Values estimated by a neural network for known or invented materials:

ML-r2SCAN run on cubic TiSn2PoGe2Pb (space group Pm-3m) finished: interband imaginary permittivity ε″ at 2 eV = 27.3
ML-r2SCAN+rVV10 run on trigonal CsNa2BSb2O6 (space group P-3) finished: net magnetic moment μ = 0.000 Bohr magnetons per atom